Crystal  Method  Remark  Electron barrier from the first layer into the second [eV]
InAs1−xPx (x = 0.25)/InxGa1−xSb (x = 0.6875) heterojunction grown on GaSb(001)  ML-HSE06 with spin–orbit coupling  this method failed a lab check  0.6